formula & symmetry & theory & predicted electronic band gap [eV] \\
\hline
C$_{4}$H$_{12}$F$_{3}$FeV$_{2}$O$_{4}$Te & P$\bar{1}$ & ML-HSE & 2.50 \\
Re$_{2}$Mo$_{4}$Se$_{3}$S$_{9}$ & I$\bar{4}$ & ML-G0W0 with spin-orbit coupling & 1.39 \\
Na$_{18}$Zr$_{2}$WO$_{24}$ & Cm & ML-HSE & 3.97 \\
Ba$_{6}$Mo$_{4}$S$_{9}$O$_{9}$ & R$\bar{3}$c & ML-G0W0 with spin-orbit coupling & 3.26 \\
Rb$_{2}$LiGe$_{3}$As & P2$_{1}$3 & ML-HSE & 2.05 \\
CuCoTe$_{4}$ & P2/m & ML-HSE & 0.00 \\
Ba$_{3}$LaInO$_{6}$ & P1 & ML-HSE & 4.35 \\
Ti3SnO8 & P2 & ML-HSE & 4.03 \\
LiZn$_{2}$BS$_{4}$ & Pmn2$_{1}$ & ML-HSE & 4.23 \\
Ba3P2 & P-3m1 & ML-HSE & 1.07 \\
Cu$_{7}$Ag$_{4}$MoO$_{8}$ & Amm2 & ML-HSE & 0.14 \\
Ni$_{11}$Cr$_{2}$O$_{14}$ & Pmma & ML-HSE & 4.07 \\